These calculated values have been blurred a little, so none is exact.

Next is a β-(AlxIn1−x)2O3 (x = 0.75)/β-Al1.25In0.5Ga0.25O3 heterostructure (substrate: β-Al1.25In0.5Ga0.25O3(−201)) (remark: this method failed a lab check: barrier for holes), where approximate dielectric-dependent hybrid with spin–orbit coupling puts the valence band discontinuity ΔEv (positive if higher in β-Al1.5In0.5O3) at about 0.1 eV.
The approximate HSE06 with spin–orbit coupling result for the valence band discontinuity ΔEv (positive if higher in Ge) of a Ge/HgxZn1−xSe (x = 0.125) heterostructure (substrate: GaAs(110)) is about 1.4 eV.
If you need the valence band discontinuity ΔEv (positive if higher in In0.25Al0.75P) for an InxAl1−xP (x = 0.25)/InxGa1−xP (x = 0.5) heterostructure (substrate: GaAs(001)), approximate HSE06 with spin–orbit coupling gives about -0.43 eV.
Here the valence band discontinuity ΔEv (positive if higher in AlAs0.0625Sb0.9375) for an AlAs1−xSbx (x = 0.9375)/InAs heterostructure (substrate: InAs(110)) is given by approximate HSE06 with spin–orbit coupling as about 0.04 eV.
We consider BaSn0.25Ti0.75O3/SrSn0.75Ti0.25O3 on BaSn0.25Ti0.75O3(001), for which the approximate dielectric-dependent hybrid with spin–orbit coupling valence band discontinuity ΔEv (positive if higher in BaSn0.25Ti0.75O3) is 0.2 eV.
The approximate HSE06 with spin–orbit coupling data give the valence band discontinuity ΔEv (positive if higher in MgSe) for MgSe/In0.6875Ga0.3125P on InP(110) as about -1.47 eV.
Estimated valence band discontinuity ΔEv (positive if higher in In0.4375Ga0.5625P) for an InxGa1−xP (x = 0.4375)/InxAl1−xP (x = 0.3125) heterostructure (substrate: Al0.25Ga0.75As(001)) (approximate HSE06 with spin–orbit coupling): about 0.36 eV.
For the valence band discontinuity ΔEv (positive if higher in Si0.59375Ge0.40625) for a Si1−xGex (x = 0.40625)/Si1−xSnx (x = 0.09375) heterostructure (substrate: Si0.75Ge0.25(001)), the approximate HSE06 with spin–orbit coupling value is 0.1 eV.
The value we adopt for the approximate HSE06 with spin–orbit coupling valence band discontinuity ΔEv (positive if higher in In0.5Ga0.5As0.9375P0.0625) of In0.5Ga0.5As0.9375P0.0625/InP on InP(001) is 0.20 eV.
The valence band discontinuity ΔEv (positive if higher in AlAs0.875P0.125) obtained with approximate HSE06 with spin–orbit coupling for AlAs0.875P0.125/In0.4375Al0.5625P on GaAs(001) is 0.24 eV.
For reference, the approximate HSE06 with spin–orbit coupling valence band discontinuity ΔEv (positive if higher in In0.25Al0.5625Ga0.1875As) for an In0.25Al0.5625Ga0.1875As/In0.375Al0.625As0.75Sb0.25 heterostructure (substrate: InP(001)) is -0.33 eV.
Property: valence band discontinuity ΔEv (positive if higher in KNbO3); system: a KNbO3/SrZrO3 heterostructure (substrate: KNbO3(001)); approximate dielectric-dependent hybrid with spin–orbit coupling value: 0.22 eV.
With approximate HSE06 with spin–orbit coupling, the valence band discontinuity ΔEv (positive if higher in In0.1875Al0.8125As) for an InxAl1−xAs (x = 0.1875)/In0.75Ga0.25As0.9375P0.0625 heterostructure (substrate: InP(001)) is -0.4 eV.
For InP/Al0.5Ga0.5P0.25Sb0.75 on InP(001), the valence band discontinuity ΔEv (positive if higher in InP) expected from approximate HSE06 with spin–orbit coupling is about -0.59 eV.
The approximate dielectric-dependent hybrid with spin–orbit coupling value of the valence band discontinuity ΔEv (positive if higher in Ba0.5Sr0.5Hf0.5Ti0.5O3) for a Ba0.5Sr0.5Hf0.5Ti0.5O3/BaSnO3 heterostructure (substrate: BaSnO3(001)) is 0.60 eV.
